# Approximate values from a learned model for real and hypothetical materials (not first-principles results)

At the ML-r²SCAN+rVV10 level, 1L HfSe2/Tl(0001) shows a rigid work of separation of 0.55 J/m². At the ML-r²SCAN+rVV10 level, 1L α-In2Se3 (octahedral In down)/Al(100) shows a rigid work of separation of 4.03 J/m². According to ML-r²SCAN+rVV10, monolayer PdSe2 on Ag(100) has a rigid work of separation of 1.00 J/m². At the ML-r²SCAN+rVV10 level, monolayer SnSe2 on Sb(01-12) shows a rigid work of separation of 0.38 J/m². According to ML-r²SCAN+rVV10, 1L MoSe2/Pt3Sn(111) has a rigid work of separation of 0.92 J/m². At the ML-r²SCAN+rVV10 level, 1L MoTe2/Bi(0001) shows a rigid work of separation of 0.30 J/m². According to ML-r²SCAN+rVV10, 1L WSe2/Ni(10-10) has a rigid work of separation of 1.14 J/m². According to ML-r²SCAN+rVV10, 1L BiOI/Pt(111) has a rigid work of separation of 0.61 J/m². According to ML-r²SCAN+rVV10, 1L PdS2/Sn(101) has a rigid work of separation of 0.43 J/m². At the ML-r²SCAN+rVV10 level, 1L Sb2Te3/Ag(111) shows a rigid work of separation of 0.83 J/m². At the ML-r²SCAN+rVV10 level, 1L SnSe/HfSiS shows a rigid work of separation of 0.38 J/m². According to ML-r²SCAN+rVV10, 1L MoSi2N4/TiN(100) has a rigid work of separation of 0.53 J/m². According to ML-r²SCAN+rVV10, 1L SnS/Sb(01-12) has a rigid work of separation of 0.43 J/m². According to ML-r²SCAN+rVV10, monolayer BiOI on Ag(100) has a rigid work of separation of 0.50 J/m². At the ML-r²SCAN+rVV10 level, 1L MoSSe (S side down)/CoSi2(111) shows a rigid work of separation of 0.41 J/m². According to ML-r²SCAN+rVV10, 1L antimonene/NiSi2(111) has a rigid work of separation of 0.79 J/m². According to ML-r²SCAN+rVV10, 1L arsenene/Bi(0001) has a rigid work of separation of 0.30 J/m². At the ML-r²SCAN+rVV10 level, 1L Bi2Te3/ZrTe2 shows a rigid work of separation of 0.25 J/m². According to ML-r²SCAN+rVV10, 1L ZrNCl/Ti3C2Cl2 has a rigid work of separation of 0.23 J/m². At the ML-r²SCAN+rVV10 level, 1L PbI2/Ta2Se shows a rigid work of separation of 0.22 J/m². According to ML-r²SCAN+rVV10, 1L antimonene/MoSi2(110) has a rigid work of separation of 1.38 J/m². According to ML-r²SCAN+rVV10, 1L WSSe (Se side down)/Rh(111) has a rigid work of separation of 1.23 J/m². At the ML-r²SCAN+rVV10 level, 1L SnS2/Td-MoTe2 shows a rigid work of separation of 0.24 J/m². According to ML-r²SCAN+rVV10, monolayer GaTe on VS2 has a rigid work of separation of 0.27 J/m².